Machine-learning estimates for real and hypothetical materials (not simulated directly).

We ran ML-PBE0 on Ag<sub>2</sub>RbTa<sub>3</sub>O<sub>6</sub>(BO<sub>3</sub>)<sub>2</sub> in Cm and found that its predicted bandgap energy is 4.49 eV.

We ran ML-HSE06 on CuTi<sub>4</sub>N<sub>3</sub> in P6<sub>3</sub>/mmc and found that its predicted bandgap energy is 0.00 eV.